Machine-learning estimates (not first-principles results):

| formula | symmetry | system | theory | remark | result |
|---|---|---|---|---|---|
| orthorhombic WPt9Al2 | Pmn2_1 | - | ML-DFT-r2SCAN | - | shear modulus 93 GPa |
| TiN (001)/CaTiO3 (001) | - | - | ML-r2SCAN+rVV10 | this method failed a lab check | reversible work per unit area to separate the interface into two free surfaces 1.40 J/m^2 |
| MgHg2ZnTe4 | I-42m | In on Zn's site | ML-r2SCAN+rVV10 with HSE06 band edges | further charges may be stable | (1+/0) CTL above the VBM 1.23 eV |
| tetragonal Mo5W10Se10S12O8 | I4_1/a | - | ML-r2SCAN+rVV10 | - | isotropic average of the lattice thermal conductivity tensor at room temperature without isotopic disorder (phonon Boltzmann equation, r2SCAN meta-GGA) 29.2 W/m-K |
| monoclinic ZnWO4 (010)/tetragonal SrS2 (001) junction | - | - | ML-r2SCAN+rVV10 with HSE06 band edges | - | Ev(ZnWO4) - Ev(SrS2) -2.64 eV |
| largely disordered MgIr/amorphous Al2O3 interface | - | - | ML-DFT-r2SCAN | a learned potential made the glass; this method failed a lab check | effective work function 3.92 eV |
| tetragonal Ti4N3 | I4/mmm | - | ML-r2SCAN+rVV10 | - | shear modulus 135 GPa |
| tetragonal MgBeSn2As4 | I-4 | F_i center | an ML model of the study of a defect (r2SCAN+rVV10, against HSE06's band edges) | further charges may be stable | energy of formation of the defect with the Fermi energy at the gap centre, in the growth limit that favours it 2.22 eV |
| RuGa3 | P42/mnm | Ga and Ru on each other's sites, charge: 0 | ML-DFT-r2SCAN | - | energy cost of swapping two nearby atoms 3.98 eV |
| trigonal tin diselenide | P-3m1 | Ir_Se center | ML-r2SCAN+rVV10 with HSE06 band edges | further charges may be stable | (1+/0) CTL above the VBM 0.72 eV |
| orthorhombic ZnAlAsSe | Pmn2_1 | (120)-oriented surface | ML-r2SCAN+rVV10 | - | IP 5.67 eV |
| tetragonal CaCu2Si2 | I4/mmm | single Cu ↔ Si site swap, charge: 0 | ML-DFT-r2SCAN | - | energy cost of swapping two nearby atoms 1.11 eV |
| Ru (0001)/B-terminated TaB2 (0001) | - | - | ML-r2SCAN+rVV10 | this method failed a lab check | reversible work per unit area to separate the interface into two free surfaces 4.64 J/m^2 |
| cubic Hf2Mn21Ru6 | Fm-3m | - | ML-r2SCAN, quasi-harmonic to first order | - | r²SCAN orientation-averaged coefficient of linear thermal expansion at room temperature 11.9 ppm/°C |
| hexagonal SrMgZn7Ni | P-62m | (10-10)-oriented surface | an ML model of the study of adsorption in HSE06+D4 (starting from r2SCAN's structures) | - | HSE06-D4 adsorption energy of H2O -0.76 eV |
| tetragonal Ba2MnSi4B2O14 | I-42m | (101)-oriented surface, from the bulk band edges | ML-DFT-r2SCAN | - | IP 5.02 eV |